These calculated values have been blurred a little, so none is exact

compound, space group, system, theory, remark, result
alpha-Al2O3, R-3c, Cl_O substitutional defect paired with a single Ga atom replacing Al at nearest-neighbour distance, approximate HSE06, -, ε(+1/-1) − E_V 6.79 eV
wurtzite GaN, -, S at a N site beside substitutional Ca on the Ga sublattice, approximate HSE06, -, +1/0 charge-state transition energy above the VBM 0.5 eV
bulk 2H-MoS2, -, O_S-H_i complex, approximate HSE06, -, thermodynamic +1/0 level above the valence band 1.15 eV
3C-SiC, -, single Al atom replacing Si next to B substituting for C, approximate HSE06, -, (-1/-2) level measured from the valence band maximum 1.68 eV
"Hf0.5Zr0.5O2 in hafnia's polar orthorhombic form, with Hf and Zr in alternate (001) planes", -, interstitial O next to interstitial O, approximate HSE06, -, thermodynamic charge transition level (+2/0) from the valence band 1.5 eV
cubic diamond (C), -, As on the C site paired with Be replacing a C atom, approximate HSE06, -, 0/-1 thermodynamic level (from VBM) 1.54 eV
bixbyite In2O3, -, C in place of one O atom next to F replacing an O atom, approximate HSE06, -, +1/-1 thermodynamic level (from VBM) 2.13 eV
monoclinic ZrO2, -, chlorine on the oxygen site paired with germanium replacing a zirconium atom, approximate HSE06, Cl_O–Ge_Zr(+5) may not be converged; the host may rearrange around Cl_O–Ge_Zr(+5), transition level above valence band (+5/+1) 0.27 eV
beta-Si3N4, P63/m, C_Si-V_N complex, approximate HSE06, C_Si–v_N can rearrange into a lower defect, "+1/0 level, VBM-referenced 3.15 eV"
BN, F-43m, C on N's site next to S on N's site, approximate HSE06, -, +1/0 thermodynamic level (from VBM) 0.11 eV
monoclinic HfO2, -, Ba-on-Hf substitution next to Ba at a site normally held by Hf, approximate HSE06, Ba_Hf–Ba_Hf(-2) has rearranged away from the named sites, ε(0/-2) − E_V 1.98 eV
wurtzite AlN, P63mc, Ca substituting for Al next to one Hf atom in place of a host Al atom, approximate HSE06, -, position of the +2/+1 level above the VBM -0.11 eV
hexagonal La2O3, P-3m1, V_O-V_O pair, approximate HSE06, -, transition level above valence band (-2/-3) 4.94 eV
diamond cubic Si, Fd-3m, As substituting for Si and the As-on-Si substitution side by side, approximate HSE06, -, E(+1/0) − E_VBM 0.63 eV
diamond-cubic Ge, -, Al_Ge-S_Ge pair, approximate HSE06, -, transition level above valence band (0/-1) 0.65 eV